Surrogate-model predictions

Crystal; Case; Method; Association energy (isolated defects minus complex) for Nb_{Al}⁻² + Sc_{Al}⁰ → (Nb_{Al}-Sc_{Al})⁻² [eV]
2H-aluminum nitride; (Sc_{Al}–Nb_{Al}) defect complex; ML-estimated DFT-HSE06; 0.58